Sr<sub>5</sub>O(AsO<sub>4</sub>)<sub>3</sub> [P6<sub>3</sub>/m] by ML-HSE06 → predicted band gap 3.39 eV
PbCO<sub>3</sub> [P6<sub>3</sub>mc], O on the Pb site (O<sub>Pb</sub>) by ML-r2SCAN with HSE06 band edges (remark: further charges may be stable) → (+/0) CTL above the VBM 0.78 eV
GaAs0.25Sb0.75/AlAs0.8125P0.1875 on GaSb(001) by ML-HSE06 + SOC (remark: this method failed a lab check) → CBO (AlAs<sub>0.8125</sub>P<sub>0.1875</sub> relative to GaAs<sub>0.25</sub>Sb<sub>0.75</sub>) 0.04 eV
Au3Cu on diamond(111) by ML-r2SCAN → interface energy E<sub>int</sub> 4.02 J/m2
amorphous Si77Mg13Ti10 oxide by an ML model of a learned potential → volumetric mass density 2.32 g/cc
MgZn<sub>7</sub>O<sub>8</sub> [P3m1] by ML-r2SCAN → r2SCAN-BTE orientationally averaged lattice thermal conductivity at 300 K in the isotopically pure limit 31.9 W/mK
MgAl<sub>2</sub>Te<sub>2</sub>Se<sub>2</sub> [P1], absolute temperature 300 K by ML-r2SCAN+rVV10 → lattice thermal conductivity without isotope scattering 6.7 W/mK
AlZn<sub>5</sub>Cu<sub>7</sub>W<sub>2</sub> [C222] by ML-r2SCAN → G-modulus 65 GPa
(101)-oriented Dy<sub>3</sub>Re<sub>6</sub>Sn<sub>5</sub> surface [Immm] by ML-r2SCAN+rVV10 → surface energy 1.62 J/m2
silicon indium lithium oxide glass (Si<sub>0.61</sub>In<sub>0.26</sub>Li<sub>0.13</sub>O<sub>1.675</sub>) by ML-r2SCAN with HSE06's shift (remark: a learned potential made the glass; this method failed a lab check) → predicted Tauc optical gap 4.35 eV
Pt<sub>8</sub>Be [I4/mmm] by ML-r2SCAN → ħω_p 6.65 eV
cubic ZrO<sub>2</sub>(111)/LaYO<sub>3</sub>(100) interface by ML-r2SCAN+rVV10 (remark: this method failed a lab check) → interface separation energy 2.02 J/m2
ScVO<sub>4</sub> [I4<sub>1</sub>/amd], vanadium on the Sc site by ML-DD-RSH-CAM (remark: further charges may be stable) → (0/−) CTL above the VBM 4.00 eV
Zr<sub>2</sub>SbP [P6<sub>3</sub>/mmc] by ML-r2SCAN → ΔE<sub>f</sub> -1.27 eV/atom
CaMg<sub>2</sub>WN<sub>4</sub> [Pmn2<sub>1</sub>] by ML-r2SCAN → r2SCAN high-frequency relative permittivity 4.68
Cu<sub>4</sub>ZrO<sub>4</sub> [R-3m] by ML-r2SCAN → G-modulus 21.2 GPa
S-Nb-As glass (24 at.% Nb and 12 at.% As, balance S) by ML-r2SCAN+rVV10 (remark: a learned potential made the glass) → formation energy per atom (E<sub>form</sub>) -0.61 eV/atom
AgAlTe<sub>2</sub> [Pmn2<sub>1</sub>] by ML-r2SCAN+rVV10 (remark: without LO-TO splitting) → maximum zone-center phonon frequency (no LO-TO splitting) 366 cm^-1
RbDySe2O8 [C2/m] by ML-HSE06 (remark: 4f levels left out) → predicted band gap 5.98 eV
film of crystalline RuTa on Al<sub>2</sub>O<sub>3</sub>, with 7 O/nm² at the interface by ML-r2SCAN (remark: a learned potential made the glass) → rigid work of separation 2.11 J/m2
TiAl(101) on top of TaN-terminated Ta<sub>2</sub>N(10−11) (ε-Fe2N type) by ML-r2SCAN+rVV10 (remark: this method failed a lab check) → work of interfacial separation per unit area 3.27 J/m2
Os(0001)/1L-α-In<sub>2</sub>Se<sub>3</sub> (octahedral In down) by ML-r2SCAN+rVV10 with HSE06 band edges (remark: this method failed a lab check) → barrier height Φ<sub>Bn</sub> -0.21 eV
PdZn/α-Ga<sub>2</sub>O<sub>3</sub>(0001) metal-semiconductor junction by ML-r2SCAN with HSE06 band edges (remark: this method failed a lab check) → barrier height Φ<sub>Bn</sub> 1.36 eV
Re(0001) on top of KBr(001) (rock salt type) by ML-r2SCAN+rVV10 with HSE06 band edges → barrier height Φ<sub>Bn</sub> 2.25 eV
K3Cr2Br9 [P63/mmc], (0001) surface, from the bulk band edges by ML-r2SCAN+U+rVV10 → ionisation energy 6.53 eV
Be2Si2AsP3 [C2], C on As's site by ML-HSE06 (remark: further charges may be stable) → (0/−) CTL above the VBM 0.06 eV
a-SiO<sub>2</sub>/a-HfO<sub>2</sub> (oxide layer: 50% Be + 50% Tl, 10.9×10¹⁴ cations/cm²) by ML-r2SCAN (remark: a learned potential made the glass; this method failed a lab check; the HfO2 is largely crystalline) → V<sub>th</sub> shift -0.720 V
FeNb<sub>2</sub>O<sub>7</sub> [P-1] by ML-HSE06 → predicted band gap 2.14 eV
Hf<sub>2</sub>Ta<sub>2</sub>O<sub>9</sub>/1L-WS<sub>2</sub> interface by ML-r2SCAN with hybrid band edges (remark: a learned potential made the glass; this method failed a lab check) → conduction band offset (CBO, Hf<sub>2</sub>Ta<sub>2</sub>O<sub>9</sub> relative to WS<sub>2</sub>) 1.15 eV
BaMo<sub>4</sub>S<sub>8</sub>(AsS<sub>4</sub>)<sub>2</sub> [I-42m], vacancy on the S sublattice (V<sub>S</sub>) by ML-HSE06 (remark: further charges may be stable) → (0/−) CTL above the VBM 1.93 eV
film of largely disordered PbRh on ZrO<sub>2</sub>, with 2 O/nm² at the interface by ML-r2SCAN (remark: a learned potential made the glass; this method failed a lab check) → eWF 4.80 eV
NaSbO<sub>3</sub>/YGaO<sub>3</sub> interface on Sr<sub>0.5</sub>Ca<sub>0.5</sub>HfO<sub>3</sub>(001) by an ML model of a dielectric-dependent hybrid + SOC (remark: this method failed a lab check) → VBO (NaSbO<sub>3</sub> relative to YGaO<sub>3</sub>) -0.47 eV